README: all listed values are machine-learned estimates of what the stated method would give and should not be cited as calculations or measurements. Some random noise has been added.

At the ML-predicted HSE level, the binding energy (positive if they attract) (between neutral defects) for As on O's site next to Na on Cu's site in Cu2O (Pn-3m) is -0.33 eV.
For the C–Li complex (C_Sn–Li_Sn) in rutile SnO₂, ML-predicted HSE gives the E_bind (positive = bound) for neutral pair from neutral constituents as 1.34 eV.
In the ML-predicted HSE description of an interstitial S atom neighboring an interstitial Nb atom in GaAs (gallium arsenide), the binding energy (neutral defects, energy cost of separating the pair) is 0.9 eV.
Next is a barium substitutional on gallium next to a tantalum substitutional on gallium in GaSb-I, where ML-predicted HSE puts the association energy (energy released on pairing) for neutral defects at 1.7 eV.
We consider v$_\text{Ga}$–Ta$_\text{Ga}$ in gallium antimonide, for which the ML-predicted HSE E$_b$ (isolated defects minus complex) for neutral pair from neutral constituents is 1.4 eV.
With exchange and correlation described by ML-predicted HSE, the complex binding energy (neutral defects, energy released on pairing) for a pair made of a zinc substitutional on gallium and a boron substitutional on gallium in zinc-blende GaP is 0.72 eV.
Our ML-predicted HSE estimate of the E$_{bind}$ (neutral pair from neutral constituents, isolated defects minus complex) for the complex formed by a S-on-O substitution and an O monovacancy in anatase (TiO$_{2}$) is 0.9 eV.
We report the ML-predicted HSE E_b for neutral defects (positive if bound) for the W–Mo complex (W_{i}–Mo_{i}) in hafnon (HfSiO4) as about 1.52 eV.
Checked the ML-predicted HSE complex binding energy (sum of the two neutral formation energies minus that of the neutral pair) for a complex of fluorine occupying one Se site and antimony substituting for Mo at nearest-neighbour separation in 1L MoSe2 and got 2.1 eV.
In the ML-predicted HSE description of a Na interstitial defect neighboring an Ag interstitial defect in o-hafnium(IV) oxide (Pca2₁, #29), the binding energy (positive means attraction) for neutral defects is 1.0 eV.
Entry for an interstitial Pd atom complexed with an interstitial Na atom (Pdᵢ–Naᵢ) in zinc-blende GaAs: ML-predicted HSE E_bind for neutral pair from neutral constituents (positive = bound) = 1.0 eV.
In the ML-predicted HSE description of oxygen occupying one Se site in the first coordination shell of the C_Se substitutional defect in 1L WSe2 (remark: all defects neutral), the pair binding energy is about 0.1 eV.
For a defect pair of a Se-for-O substitution and a Zn interstitial (Se(O)–Zn(i)) in cubic scandia, the pair binding energy for neutral defects (energy released on pairing) expected from ML-predicted HSE is about 0.9 eV.
